Q: What does ML-r2SCAN+rVV10 with HSE06 band edges give for Sb on Sn's site in MgSnAsP (space group I212121) (remark: further charges may be stable)?
A: The E(+/0) - E_VBM is 1.38 eV.

Q: What does ML-DD-RSH-CAM give for an O-site vacancy (VO) in Ba2CdO3 (space group C2/c) (remark: further charges may be stable)?
A: The E(+/0) - E_VBM is 2.95 eV.

Q: What does ML-r2SCAN+rVV10 with HSE06 band edges give for Sb at the Sn position (SbSn) in Li2CdSnSeO3 (space group Cm) (remark: further charges may be stable)?
A: The E(+/0) - E_VBM is 1.95 eV.

Q: What does ML-DD-RSH-CAM give for Si at the In position (SiIn) in ordered In0.75Al0.25P (space group Aea2) (remark: further charges may be stable)?
A: The E(+/0) - E_VBM is 2.05 eV.

Q: What does ML-HSE06 hybrid DFT give for interstitial O (O_i) in CdIn2Ag2Sn2MoO12 (space group C222) (remark: further charges may be stable)?
A: The E(+/0) - E_VBM is 0.53 eV.

Task: estimate the ML-HSE06 hybrid DFT result for the Na interstitial (Na_i) in silicon (space group P6_3/mmc) (remark: further charges may be stable).
Answer: E(+/0) - E_VBM 0.88 eV

Task: estimate the ML-r2SCAN with HSE06 band edges result for S at the F position (SF) in zirconium tetrafluoride (space group P2_1/c) (remark: further charges may be stable).
Answer: E(+/0) - E_VBM 3.77 eV

Task: estimate the ML-HSE06 hybrid DFT result for a Sb-site vacancy (VSb) in ordered In0.5Al0.5Sb (space group R3m) (remark: further charges may be stable).
Answer: E(+/0) - E_VBM 0.27 eV

Q: What does ML-r2SCAN+rVV10 with HSE06 band edges give for interstitial Te (Te_i) in silver gallium telluride (space group I-42d) (remark: further charges may be stable)?
A: The E(+/0) - E_VBM is 0.20 eV.

Task: estimate the ML-r2SCAN+rVV10 with HSE06 band edges result for Si at the P position (SiP) in magnesium germanium phosphide (space group Pna2_1) (remark: further charges may be stable).
Answer: E(+/0) - E_VBM 0.27 eV

Task: estimate the ML-HSE06 hybrid DFT result for N at the S position (NS) in AgIn2AsS2 (space group I-4m2) (remark: further charges may be stable).
Answer: E(+/0) - E_VBM 0.06 eV

Q: What does ML-r2SCAN with HSE06 band edges give for Si at the K position (SiK) in KCe2N3 (space group P6_3/mmc) (remark: further charges may be stable)?
A: The E(+/0) - E_VBM is 1.99 eV.

Task: estimate the ML-r2SCAN with HSE06 band edges result for P vacancy in Be2SnSiP4 (space group I-4) (remark: further charges may be stable).
Answer: E(+/0) - E_VBM 0.89 eV

Task: estimate the ML-HSE06 hybrid DFT result for Nb at the Ge position (NbGe) in CuGePS (space group R3m) (remark: further charges may be stable).
Answer: E(+/0) - E_VBM 0.18 eV

Q: What does ML-HSE06 hybrid DFT give for Si on Ga's site in Ga7AlO12 (space group P-1) (remark: further charges may be stable)?
A: The E(+/0) - E_VBM is 4.42 eV.

Task: estimate the ML-r2SCAN with HSE06 band edges result for Sb at the Ge position (SbGe) in distrontium germanide (space group Pnma) (remark: further charges may be stable).
Answer: E(+/0) - E_VBM 0.76 eV

Q: What does ML-HSE06 hybrid DFT give for Al at the Po position (AlPo) in Po2N2O (space group Cmc2_1) (remark: further charges may be stable)?
A: The E(+/0) - E_VBM is 0.68 eV.

Q: What does ML-r2SCAN with HSE06 band edges give for Sc at the Mg position (ScMg) in Fr4Mg3H10 (space group Cmce) (remark: further charges may be stable)?
A: The E(+/0) - E_VBM is 2.92 eV.

Task: estimate the ML-r2SCAN with HSE06 band edges result for Pm at the Ni position (PmNi) in NiInTaO5 (space group C2/c) (remark: further charges may be stable; 4f levels left out).
Answer: E(+/0) - E_VBM 3.58 eV

Q: What does ML-HSE06 hybrid DFT give for Ba at the O position (BaO) in Y3ScO6 (space group Ia-3) (remark: further charges may be stable)?
A: The E(+/0) - E_VBM is 4.34 eV.

Task: estimate the ML-DD-RSH-CAM result for Nb on Ti's site in La2TiO5 (space group Pnma) (remark: further charges may be stable).
Answer: E(+/0) - E_VBM 5.09 eV

Q: What does ML-HSE06 hybrid DFT give for La at the Ba position (LaBa) in BaB2Se4 (space group Cccm) (remark: further charges may be stable)?
A: The E(+/0) - E_VBM is 2.25 eV.

Task: estimate the ML-r2SCAN with HSE06 band edges result for I on Se's site in CaBe3Nb4Se4O10 (space group Cm) (remark: further charges may be stable).
Answer: E(+/0) - E_VBM 1.56 eV

Task: estimate the ML-HSE06 hybrid DFT result for Mg at the Na position (MgNa) in CsNaTe (space group P4/nmm) (remark: further charges may be stable).
Answer: E(+/0) - E_VBM 2.89 eV

Task: estimate the ML-DD-RSH-CAM result for V on C's site in CVO4 (space group P2/c) (remark: further charges may be stable).
Answer: E(+/0) - E_VBM 1.40 eV

Q: What does ML-DD-RSH-CAM give for a Cu-site vacancy (VCu) in La3CuGeTe7 (space group P6_3) (remark: further charges may be stable)?
A: The E(+/0) - E_VBM is 0.04 eV.

Q: What does ML-HSE06 hybrid DFT give for a Be-site vacancy (VBe) in LiBe2O2 (space group C2/m) (remark: further charges may be stable)?
A: The E(+/0) - E_VBM is 0.33 eV.

Task: estimate the ML-HSE06 hybrid DFT result for F vacancy in Ba2Gd(CO3)2F3 (space group Pbcn) (remark: further charges may be stable).
Answer: E(+/0) - E_VBM 5.35 eV

Task: estimate the ML-HSE06 hybrid DFT result for La on Ba's site in BaTiF6 (space group R-3m) (remark: further charges may be stable).
Answer: E(+/0) - E_VBM 5.15 eV

Q: What does ML-HSE06 hybrid DFT give for antisite Mo on the In sublattice (MoIn) in CuInMo2O8 (space group C2/c) (remark: further charges may be stable)?
A: The E(+/0) - E_VBM is 0.74 eV.

Q: What does ML-HSE06 hybrid DFT give for F at the O position (FO) in double perovskite barium indium niobate (remark: further charges may be stable)?
A: The E(+/0) - E_VBM is 4.22 eV.

Q: What does ML-HSE06 hybrid DFT give for an In-site vacancy (VIn) in Ca2In2O5 (space group Ima2) (remark: further charges may be stable)?
A: The E(+/0) - E_VBM is 0.44 eV.